These calculated values have been blurred a little, so none is exact.

If approximate DFT-HSE06 is used for Be in place of Ge or Si at the interface of Si0.75Ge0.25 on Si(001) (1.69×10¹⁴ per cm²) (remark: the alloy is an ordered stand-in), the resulting ΔE_seg (bulk Si → interface) is -0.34 eV.
If you need the E_bind (neutral pair from neutral constituents, energy cost of separating the pair) for the boron-boron pair (B_Si–B_Ge) in zinc blende SiGe (F4̄3m, #216, an ordered alloy) (remark: B_Si(-1) can rearrange into a lower defect), approximate DFT-HSE06 gives -1.43 eV.
In this work, the valence-band edge of the film above that of the substrate for Fddd Sc2Te3(001) on I4mm Pb2ZrTiO6(100) [perovskite (110)] at the approximate r²SCAN+rVV10 with HSE06 band edges level is 2.9 eV.
Modelling the hydrogen-lanthanum pair (Hᵢ–La_Hf) in HfZrO₄ (Pc, #7, an ordered alloy) with approximate DFT-HSE06, one finds that the E_bind (neutral pair from neutral constituents, energy cost of separating the pair) is about 4.5 eV.
Based on approximate DFT-HSE06, the trap level Et − Ev (−1/0) for the aluminum-aluminum pair (Al_Si–Al_Si) in sinoite (Si₂N₂O) is estimated at 0.98 eV.
The short answer is that the approximate DFT-r2SCAN impurity segregation energy (interface minus bulk Si₀.₇₅Ge₀.₂₅) for C incorporated on Ge or Si sites at the boundary between the Si₀.₇₅Ge₀.₂₅ layer and the underlying Si(110) (0.6×10¹⁴ per cm²) (remark: the alloy is an ordered stand-in) is -0.11 eV.
Estimated trap level Et − Ev (−1/0) for nitrogen incorporated on the oxygen sublattice (N_O) in beta-Ga₂O₃ (approximate DFT-HSE06): about 2.4 eV.
Q: What is the approximate r²SCAN+rVV10 with HSE06 band edges valence-band edge of the film above that of the substrate for the Fm3̄m PbTe(100)/P4̄m2 InGaSb₂(100) [zincblende (110)] interface? A: about -0.8 eV.
At the approximate DFT-HSE06 level, the ΔEm for migration in the (0 0 1) plane for Sb migration by the interstitial mechanism in SnO (P4/nmm, tetragonal, charge -1) is about 0.74 eV.
[approximate r²SCAN+rVV10] The work per unit area to separate the interface into two free surfaces for Fd3̄m LaRu₂(111) on a Fm3̄m Th(111) substrate is about 3.5 J/m².
The trap level Et − Ev (0/+1) for O on N's site next to Zr on Al's site in wurtzite AlN (P63mc), according to approximate DFT-r2SCAN, is 3.72 eV.
What does approximate LDA (Quantum ESPRESSO, on a learned potential's structure, mesh ang: 32) give for the average segregation energy per defect of the Ru grain boundary on (101̄1) with its tightly packed Ru atom replaced by S? about -1.41 eV.
For a Hf₃Ni electrode on a-Al₂O₃ (remark: a learned potential made the glass), the work of separation with slabs frozen at the interface geometry expected from approximate DFT-r2SCAN is about 4.01 J/m².
In this work, the conduction-band edge of the top layer above that of the bottom layer for WSe₂/ZrSe₃ bilayer at the approximate r²SCAN+rVV10 with HSE06 band edges level is about 0.92 eV.
Based on approximate r²SCAN (Ansatz, on a learned potential's structure, cutoff ev: 650, mesh ang: 32), the average segregation energy per defect for a Ru (112̄2) GB with C segregated to interstitial site 1 and O to interstitial site 3 is estimated at about -0.9 eV.
Modelling the vacancy-lanthanum pair (V_F–La_Ca) in cubic CaF₂ with approximate DFT-HSE06, one finds that the trap level Et − Ev (0/+1) is about 7.74 eV.
Using approximate r²SCAN+rVV10 with HSE06 band edges, we find that the valence-band edge of the bottom layer above that of the top layer for ZrNI on In2Se3-oct (remark: unreliable, as it has next to no gap; this method failed a lab check: barrier for holes) is -0.44 eV.
For a system consisting of Siᵢ migration in anatase TiO₂ (I4₁/amd, #141, 4+ charge state), the approximate DFT-HSE06 migration barrier in all three dimensions is 1.80 eV.
